Neural-network predictions:

ML-r2SCAN+rVV10 run on TiB (001)/Ta3AlC2 (0001), fit 2 finished: contact potential = -1.25 eV
ML-r2SCAN+rVV10 run on NiSb (10-10)/PdCoO2 (01-12) finished: contact potential = -0.29 eV
ML-r2SCAN+rVV10 run on TaO2 (100)/Sr (0001) finished: contact potential = 1.86 eV
ML-r2SCAN+rVV10 run on ScSi (111)/Zr (10-11) finished: contact potential = 0.27 eV
ML-r2SCAN+rVV10 run on Ti (0001)/Ni3P (110) finished: contact potential = -0.15 eV
ML-r2SCAN+rVV10 run on Al (111)/HoMg (111), fit 4 finished: contact potential = 1.25 eV
ML-r2SCAN+rVV10 run on C2/m TaSb2(001) on P-6m2 MoP(10-10) finished: contact potential = -1.69 eV
ML-r2SCAN+rVV10 run on Pt6Si5 (001)/FeRh (100) finished: contact potential = 0.95 eV
ML-r2SCAN+rVV10 run on Pd (100)/V6Si5 (110) finished: contact potential = 0.27 eV
ML-r2SCAN+rVV10 run on Fd-3m Ti2C(100) on Fm-3m Ni(110), fit 3 finished: contact potential = -0.50 eV
ML-r2SCAN+rVV10 run on Zr (10-11)/Co2MnGe (110) finished: contact potential = -0.80 eV
ML-r2SCAN+rVV10 run on ScAl3 (100)/MoP2 (111), fit 2 finished: contact potential = -0.62 eV
ML-r2SCAN+rVV10 run on W2B (211)/ZrRu (111) finished: contact potential = 0.82 eV
ML-r2SCAN+rVV10 run on MoC (11-20)/LaCu2 (10-11) finished: contact potential = 1.17 eV
ML-r2SCAN+rVV10 run on Pt2Si3 (0001)/Nb5Te4 (110), fit 2 finished: contact potential = 0.47 eV
ML-r2SCAN+rVV10 run on ZrSiSe (001)/PtSn2 (111) finished: contact potential = 0.60 eV
ML-r2SCAN+rVV10 run on Hf3Te2 (001)/PrCd (100) finished: contact potential = 1.30 eV
ML-r2SCAN+rVV10 run on NbAs (103)/PtIn2 (111) finished: contact potential = 0.64 eV
ML-r2SCAN+rVV10 run on MnIr (101)/ThIr5 (0001), fit 2 finished: contact potential = -0.59 eV
ML-r2SCAN+rVV10 run on TiH2 (101)/ScB2 (0001) finished: contact potential = -1.46 eV
ML-r2SCAN+rVV10 run on I41md NbP(103) on P63/mmc AuSn(10-11) finished: contact potential = 0.39 eV
ML-r2SCAN+rVV10 run on P4/mcc TaTe4(100) on Pnma TiSi(110) finished: contact potential = 0.74 eV
ML-r2SCAN+rVV10 run on Cmcm Hf3AlN(001) on P-31m Ta2N(10-10) finished: contact potential = -0.34 eV
ML-r2SCAN+rVV10 run on PdTe (10-10)/YGe (001) finished: contact potential = 1.70 eV